Learned estimates of DFT results for known or invented materials (not calculations):

crystal, space group, system, functional, remark, result
Al18Y14.2Si3.8Ta2.3O61.7 glass, -, -, ML-HSE06, a learned potential made the glass, predicted gap with tail states 5.34 eV
K3AsS3, P213, (211) surface, ML-r2SCAN+rVV10, -, surface energy 0.40 J/m2
Ta14.3Sc9.7W6.4O69.6 glass, -, -, ML-r2SCAN+rVV10, a learned potential made the glass, formation energy -3.04 eV/atom
amorphous Ta63Ti22B15 oxide, -, -, ML-r2SCAN+rVV10, a learned potential made the glass, density 6.27 g/cm³